Values estimated by a neural network for possibly hypothetical materials (not first-principles results).

Calculations on LaO₄RaSc in I4/mmm with ML-r²SCAN yield an energy spacing of the two uppermost valence bands of 0.00 eV.
Calculations on Ti3N4 in P1 with ML-r²SCAN yield a κ_ph,min of 2.3 W/m-K.
With ML-r2SCAN+rVV10, we obtain for magnesium phosphide in P3̄m1 a ZPVE of 44 meV per atom.
Calculations on N₂Ti₃ in Fddd with ML-r²SCAN yield a visible light transmittance of a 10 nm film of 25 %.
With ML-r²SCAN, we obtain for Ba2NiRhSn4 in Amm2 an Im ε_inter at ħω = 3 eV of 11.
Calculations on CaRh2Sb2 in C2/m with ML-r²SCAN yield a lowest Drude plasma frequency of 3.5 eV.
Calculations on Bi₄CsHf₃Sn in P6/mmm with ML-r²SCAN yield a second-order elastic constant C44 of 11 GPa.
With ML-r²SCAN, we obtain for B₃Ho₂Mn₆ScSi₆ in P4/mmm a mean imaginary dielectric constant ε₂ due to interband transitions at wavelengths of 800 to 2500 nm of 31.